Surrogate-model predictions

Task: estimate the estimated r2SCAN result for mobile interstitial W in charge state +6 in HfO2 (monoclinic).
Answer: migration barrier 2.43 eV

Q: What does ML-estimated HSE06 give for a single F interstitial as a nearest neighbour of an interstitial N atom in alpha-Al2O3?
A: The binding energy (positive if they attract) (between neutral defects) is 2.32 eV.

Q: What does ML-r2SCAN give for substitutional Ti on the Si sublattice diffusing with a Si vacancy in the -2 charge state in SiC (4H)?
A: The diffusion barrier is 3.63 eV.